Approximate values from a learned model for real and hypothetical materials (not simulated directly):

Task: estimate the ML-DFT (r2SCAN) result for EuSnTeO6 (P312).
Answer: predicted band gap 0.0 eV

Task: estimate the ML model of the study of adsorption in HSE06 (starting from r²SCAN's structures) result for the dititanium nitride(110) surface (P42/mnm).
Answer: adsorption energy of CO by HSE06 -3.1 eV

Task: estimate the ML-hybrid DFT (HSE06) result for the Cu2CoSiTe4(102) surface (I-42m) (from the bulk band edges).
Answer: ionization potential 5.4 eV

Task: estimate the ML-DFT (r2SCAN) result for Y6PdGe2 (P-62m).
Answer: formation energy -0.7 eV/atom

Q: What does ML-HSEsol give for Ca2Cd2TeS3 (C2)?
A: The static dielectric constant is 8.

Q: What does ML-r²SCAN+rVV10 give for a Ru(0001) coating on Pb-terminated PbTiO3(100) (tetragonal perovskite type) (remark: this method failed a lab check)?
A: The work of separation is 1.1 J/m².

Task: estimate the ML-DFT (r2SCAN) result for BeHf15O31 (P1).
Answer: bulk modulus 206 GPa

Q: What does ML-r²SCANh give for DyPdS (F-43m) (remark: 4f levels left out)?
A: The predicted band gap is 0.0 eV.

Q: What does ML-r²SCAN+rVV10 give for a-Sb–Te–S (31 at.% Sb, 40 at.% Te and 29 at.% S) (remark: a learned potential made the glass)?
A: The Young's modulus is 21 GPa.

Task: estimate the ML-DFT (r2SCAN) result for BaRu2As2 (I4/mmm).
Answer: bulk modulus 84 GPa

Q: What does ML-r²SCAN with HSE06 band edges give for Mo on N's site in Mg3MoN4 (Pmn21) (remark: further charges may be stable)?
A: The transition level above valence band (+1/0) is 3.0 eV.

Q: What does ML-DFT (r2SCAN) give for V4Mo3Sn (P4/mmm)?
A: The shear modulus is 83 GPa.